Calculated results with some random noise added

baddeleyite-type HfO2, nearest-neighbor pair of an extra, interstitial N atom and Ta substituting for Hf by approximate HSE06 (remark: Ta_Hf–N_i can rearrange into a lower defect) → (-3/-4) level measured from the valence band maximum 5.27 eV
wurtzite GaN, complex of a C atom occupying a Ga site and a Sc_Ga substitution by approximate HSE06 → transition level for +1/0 relative to the VBM 2.94 eV
4H-SiC, F_C-V_C pair by approximate HSE06 (remark: at or just beyond a band edge in HSE06) → ε(+4/+3) referenced to the valence band edge 0.15 eV
hafnon, HfSiO4, Si on Hf's site next to interstitial H by approximate HSE06 → transition level for +2/+1 relative to the VBM 0.08 eV
rutile GeO2 (P42/mnm), N on O's site next to Si on Ge's site by approximate HSE06 (remark: N_O–Si_Ge(+4) has rearranged away from the named sites) → transition level above valence band (+4/0) 0.86 eV
InGaZnO4 (P2/m), complex of N in place of one O atom and a F atom at an interstitial site, an ordered alloy by approximate HSE06 (remark: N_O–F_i(0) can rearrange into a lower defect; the host may rearrange around N_O–F_i(0); N_O–F_i can rearrange into a lower defect) → position of the 0/-1 level above the VBM 2.16 eV
BN (F-43m), boron vacancy next to a missing nitrogen atom by approximate HSE06 → +1/0 charge-state transition energy above the VBM 1.82 eV
theta-Al2O3, single Mg atom replacing Al adjacent to a single Al vacancy by approximate HSE06 (remark: Mg_Al–v_Al(-3) may not be converged; Mg_Al–v_Al(-4) may not be converged; Mg_Al–v_Al can rearrange into a lower defect) → ε(-3/-4) − E_V 3.08 eV